A fitted model's guesses for materials that may not exist (not calculations)

formula	symmetry	functional	Δn (long-wavelength limit)
Cs<sub>2</sub>CoCrS<sub>4</sub>	#70	ML-r²SCAN+rVV10 shifted to the HSE06 gap	0.74
Fr<sub>4</sub>H<sub>2</sub>BrCl	#10	ML-r²SCAN+rVV10 shifted to the HSE06 gap	0.0058
Ca<sub>4</sub>Mg<sub>3</sub>Cl<sub>14</sub>	#123	ML-r²SCAN shifted to the HSE06 gap + spin-orbit coupling	0.0087
KAsTeO<sub>6</sub>	#149	ML-r²SCAN shifted to the HSE06 gap	0.072
Li<sub>4</sub>Cu<sub>2</sub>SbAsS<sub>8</sub>	#81	ML-r²SCAN shifted to the HSE06 gap	0.078
Sc3TaTi2O10	R3m	ML-r²SCAN+U shifted to the HSE06 gap	0.071
KLu(CO<sub>3</sub>)<sub>2</sub>	#15	ML-r²SCAN shifted to the HSE06 gap	0.116
Cs4Sr8Nb3VO20	Immm	ML-r²SCAN shifted to the HSE06 gap	0.031
C16H4F10N4	P-1	ML-r²SCAN+rVV10 shifted to the HSE06 gap	0.66
KSiNbO<sub>5</sub>	#15	ML-r²SCAN shifted to the HSE06 gap	0.115
C<sub>12</sub>H<sub>12</sub>As<sub>2</sub>S<sub>2</sub>	#4	ML-r²SCAN+rVV10 shifted to the HSE06 gap	0.214
Rb2IrF6	P-3m1	ML-r²SCAN shifted to the HSE06 gap	0.045
Tl<sub>2</sub>Nb<sub>2</sub>O<sub>7</sub>	#12	ML-r²SCAN shifted to the HSE06 gap	0.152
Ag<sub>3</sub>BiS<sub>3</sub>	#161	ML-r²SCAN shifted to the HSE06 gap + spin-orbit coupling	0.107
GaSeCl	#29	ML-r²SCAN shifted to the HSE06 gap + spin-orbit coupling	0.085
LaTlHPO<sub>3</sub>	#5	ML-r²SCAN+rVV10 shifted to the HSE06 gap	0.058